Machine-learning estimates, not calculations

{"formula": "cubic YPt3 (100)/orthorhombic InBr (010) interface", "xc": "surrogate r2SCAN+rVV10", "remark": "this method failed a lab check: work of separation", "work of separation [J/m^2]": 1.76}
{"formula": "Fm-3m CoSi2(111) on Pm-3m HoMg(110)", "xc": "surrogate r2SCAN+rVV10", "work of separation [J/m^2]": 3.08}
{"formula": "cubic NiAl (110)/tetragonal Sn (100) interface", "xc": "surrogate r2SCAN+rVV10", "work of separation [J/m^2]": 1.61}
{"formula": "Pnma NdGaO3(100) on P63mc GaN(11-20)", "xc": "surrogate r2SCAN+rVV10", "work of separation [J/m^2]": 1.99}
{"formula": "hexagonal MnSb (10-11)/orthorhombic Ag2O3 (010) interface", "xc": "surrogate r2SCAN+rVV10", "remark": "this method failed a lab check: work of separation", "work of separation [J/m^2]": 4.28}
{"formula": "Zr (0001)–HfO2 (210) (polar orthorhombic hafnia type) interface", "xc": "surrogate r2SCAN+rVV10", "remark": "this method failed a lab check: a work of adhesion's change between two substrates", "work of separation [J/m^2]": 2.14}
{"formula": "orthorhombic TaB (010)/trigonal SrMg2Sb2 (10-11) interface", "xc": "surrogate r2SCAN+rVV10", "remark": "this method failed a lab check: work of separation", "work of separation [J/m^2]": 1.91}
{"formula": "tetragonal GeO2 (101)/cubic BN (111)B interface", "xc": "surrogate r2SCAN+rVV10", "work of separation [J/m^2]": 1.99}